# Learned estimates of DFT results for possibly hypothetical materials

Q: What does ML-r2SCAN+rVV10 give for Cl4 F2 K2 Sn1 (space group C2/m)?
A: The average volume per atom is 23.9 A^3/atom.

Task: estimate the ML-r²SCAN result for yttrium scandium bismuth oxide (Y3ScBi4O12) (space group P1).
Answer: calculated density 7.27 g/cc

Q: What does ML-r²SCAN give for Ti9Al4V3Ga7 (space group I4/mmm)?
A: The θ_Debye is 494 K.

Q: What does ML-r2SCAN+rVV10 give for gallium arsenide (GaAs5) (space group Pna2_1)?
A: The predicted minimum direct band gap with spin-orbit coupling is 0.90 eV.

Q: What does ML-r²SCAN give for Sr2SiB3 (space group Fmmm)?
A: The imaginary part of the dielectric constant due to interband transitions at 2 eV is 7.1.

Task: estimate the ML-r2SCAN+U result for the (100) surface of LuFeO3 (space group Pnma).
Answer: E_SS − E_V (filled surface states) 0.240 eV

Q: What does ML-r2SCAN+U shifted to the HSE06 gap give for Ag1 As1 Mn1 O5 (space group P-1)?
A: The threshold energy for direct absorption of 1 per micrometer is 1.86 eV.

Q: What does ML-r²SCAN give for Ca2 Ga1 O6 Sb1 (space group R-3m)?
A: The compressional wave velocity is 7.13 km s⁻¹.